Estimated by a model fitted to DFT

Formula & Symmetry & System & Theory & Result \\
\hline
silicon & - & Zr on the Si site paired with a Si vacancy with charge -2 & surrogate HSE06 & migration barrier 2.32 eV \\
In2O3 & Ia-3 & Sr migration by the vacancy mechanism, bixbyite, on In's site, paired with a vacancy of In, charge -4 & estimated r2SCAN & migration enthalpy 2.34 eV \\
SrTiO3 & I4/mcm & mobile interstitial Si [0], tetragonal & surrogate HSE06 & migration barrier 1.3 eV \\
BAs & - & -1 state of C atom at an interstitial site, zinc-blende & estimated r2SCAN & kinetic barrier to long-range diffusion 1.2 eV \\
SiC & F-43m & S_C-V_C pair in the +2 charge state, 3C & surrogate r2SCAN & long-range migration barrier 4.6 eV \\
zinc-blende ZnSe & - & Fe atom at an interstitial site [+2] & estimated r2SCAN & diffusion barrier 0.54 eV \\
CaF2 & - & Ta_Ca + V_Ca complex, q = -2, fluorite-type & estimated r2SCAN & migration enthalpy 2.46 eV \\
monoclinic ZrO2 & - & Ge atom at an interstitial site in charge state +2 & surrogate r2SCAN & energy barrier for diffusion (excluding formation) 2.67 eV \\